Ti4MnIr (P4/mmm) by ML-r2SCAN => Weiss temperature 702 K